Estimates for ideal, clean interfaces

Calculations on the P6/mmm ZrB2 (11-20)/Cmcm FeAl6 (001) interface with ML-estimated r2SCAN+rVV10 yield an interfacial work of separation of 3.4 J m⁻². With ML-estimated r2SCAN+rVV10, we obtain for the I4/mmm TiAl3 (112)/Pmmn Cu3Ge (001) interface an interfacial work of separation of 2.8 J m⁻². Calculations on the Fm-3m Ag (111)/P6_3mc CdSe (0001)B interface with ML-estimated r2SCAN+rVV10 (remark: this method failed a lab check: work of separation) yield an interfacial work of separation of 1 J m⁻². Calculations on the P2_1/c Co2Al9 (001)/P6/mmm VB2 (10-12) interface with ML-estimated r2SCAN+rVV10 yield an interfacial work of separation of 4.3 J m⁻². With ML-estimated r2SCAN+rVV10, we obtain for the I4_1/amd MoB (001)/P4_2/mnm FeGa3 (101) interface (remark: this method failed a lab check: work of separation) an interfacial work of separation of 3.2 J m⁻². Calculations on the Fm-3m Yb (110)/P6_3/mmc GaSe (0001) interface with ML-estimated r2SCAN+rVV10 (remark: this method failed a lab check: work of separation) yield an interfacial work of separation of 0.9 J m⁻². Calculations on the Pm-3m TmIn3 (100)/F-43m ScPtSb (110) interface with ML-estimated r2SCAN+rVV10 (remark: this method failed a lab check: work of separation) yield an interfacial work of separation of 1.9 J m⁻². With ML-estimated r2SCAN+rVV10, we obtain for the R-3m RbTmO2 (10-14)/R-3m MgCN2 (01-12) interface an interfacial work of separation of 0.7 J m⁻². With ML-estimated r2SCAN+rVV10, we obtain for the Pnma NiSi (111)/Fm-3m RbH (110) interface (remark: this method failed a lab check: work of separation) an interfacial work of separation of 1.6 J m⁻². Calculations on the Cmcm ScGe2 (010)/P6_3/mmc Co (0001) interface with ML-estimated r2SCAN+rVV10 yield an interfacial work of separation of 3.6 J m⁻². Calculations on the P6_3mc ZnS (10-10) [4H polytype]/P6_3/mmc Zr2N2S (0001) interface with ML-estimated r2SCAN+rVV10 yield an interfacial work of separation of 1.2 J m⁻². Calculations on the Pm-3m LaSn3 (100)/Fm-3m ThN (100) interface with ML-estimated r2SCAN+rVV10 yield an interfacial work of separation of 1.7 J m⁻².